Rough figures, taken from calculations and perturbed at random

## monoclinic HfO2, 1NN complex of F occupying one O site with a vacancy on the O sublattice
approximate HSE06 results
-1/-2 thermodynamic level (from VBM): 5.81 eV

## hexagonal BN, B_N-V_N complex
approximate HSE06 results
remark: B_N–v_N(-1) has rearranged away from the named sites; B_N–v_N(-2) has rearranged away from the named sites
-1/-2 thermodynamic level (from VBM): 5.63 eV